Machine-learning estimates, not calculations

Crystal, Method, Remark, W_sep [J m-2]
Pm-3n Mo3Si(110) on Fm-3m RbBr(110), ML-predicted r2SCAN+rVV10, this method failed a lab check: work of separation, 0.9